W$_{4}$V$_{5}$Nb$_{2}$ [P-1, No. 2] by ML-DFT (r2SCAN) -> estimated band-gap energy 0.00 eV
Ge6Ag5In [Cmmm] by ML-DFT (r2SCAN) -> estimated band-gap energy 0.00 eV
RuCoTaMg [F-43m, No. 216] by ML-DFT (r2SCAN) -> estimated band-gap energy 0.00 eV
Nb3VGePC2 [P3m1] by ML-DFT (r2SCAN) -> estimated band-gap energy 0.00 eV
C$_{7}$H$_{13}$CoN$_{6}$ [P2$_{1}$/m, No. 11] by ML-r2SCAN+rVV10 -> estimated band-gap energy 3.93 eV
OsOCl$_{2}$ [Immm, No. 71] by ML-r2SCAN+rVV10 -> estimated band-gap energy 0.64 eV
Al$_{7}$Zn$_{5}$ [C2/m, No. 12] by ML-DFT (r2SCAN) -> estimated band-gap energy 0.00 eV
C$_{13}$H$_{14}$ClN$_{3}$O$_{3}$Pt [P-1, No. 2] by ML-r2SCAN+rVV10 -> estimated band-gap energy 2.49 eV
Pd$_{3}$Mg$_{2}$P$_{2}$ [C2/m, No. 12] by ML-DFT (r2SCAN) -> estimated band-gap energy 0.00 eV
Nb$_{4}$C$_{3}$P [P6$_{3}$/mmc, No. 194] by ML-DFT (r2SCAN) -> estimated band-gap energy 0.00 eV
Ti$_{2}$ZrBa$_{4}$P$_{9}$ [P-3m1, No. 164] by ML-r2SCAN+rVV10 -> estimated band-gap energy 0.00 eV
IrGdRb$_{2}$O$_{6}$ [Fm-3m, No. 225] by ML-DFT (r2SCAN) -> estimated band-gap energy 0.00 eV
ZnBa$_{3}$Te$_{2}$O$_{9}$ [P-3m1, No. 164] by ML-DFT (r2SCAN) -> estimated band-gap energy 0.00 eV
Hf$_{6}$IrSi$_{2}$ [P-62m, No. 189] by ML-DFT (r2SCAN) -> estimated band-gap energy 0.00 eV
Ir$_{5}$Mo [Cmmm, No. 65] by ML-DFT (r2SCAN) -> estimated band-gap energy 0.00 eV
Ru$_{3}$CaO$_{12}$ [R3c, No. 161] by ML-DFT (r2SCAN) -> estimated band-gap energy 0.00 eV
CaPbAl4Si4O16 [P-3] by ML-r2SCAN+rVV10 -> estimated band-gap energy 4.98 eV
Sn$_{3}$WP$_{6}$O$_{24}$ [R3, No. 146] by ML-r2SCAN+rVV10 -> estimated band-gap energy 3.16 eV
NiKP [P4/nmm, No. 129] by ML-DFT (r2SCAN) -> estimated band-gap energy 0.00 eV
Ta$_{2}$Ni$_{9}$Mo [P4/mmm, No. 123] by ML-DFT (r2SCAN) -> estimated band-gap energy 0.00 eV
Ga$_{5}$InPt$_{6}$ [P6/mmm, No. 191] by ML-DFT (r2SCAN) -> estimated band-gap energy 0.00 eV
Cu$_{2}$In$_{4}$O$_{7}$ [P-1, No. 2] by ML-r2SCAN+U -> estimated band-gap energy 0.44 eV
NbCaO$_{3}$ [Imma, No. 74] by ML-DFT (r2SCAN) -> estimated band-gap energy 0.00 eV
SnNi$_{5}$ [C2/m, No. 12] by ML-DFT (r2SCAN) -> estimated band-gap energy 0.00 eV
Ga$_{5}$Ge$_{2}$Bi [R-3m, No. 166] by ML-DFT (r2SCAN) -> estimated band-gap energy 0.00 eV
BeFCl [Immm, No. 71] by ML-r2SCAN+rVV10 -> estimated band-gap energy 6.93 eV
Zr$_{15}$Mg$_{14}$Sb$_{3}$ [Im-3m, No. 229] by ML-r2SCAN+rVV10 -> estimated band-gap energy 0.00 eV
C$_{7}$H$_{5}$N$_{3}$O$_{6}$ [P-1, No. 2] by ML-DFT (r2SCAN) -> estimated band-gap energy 2.43 eV
LuAgO$_{2}$ [Cc, No. 9] by ML-r2SCANh -> estimated band-gap energy 2.99 eV
Li2AgPS4 [Cmc21] by ML-r2SCAN+rVV10 -> estimated band-gap energy 2.47 eV
AlCd$_{2}$CuS$_{4}$ [I-4, No. 82] by ML-DFT (r2SCAN) -> estimated band-gap energy 1.32 eV
Sc$_{4}$SbS$_{4}$ [C2/m, No. 12] by ML-DFT (r2SCAN) -> estimated band-gap energy 0.00 eV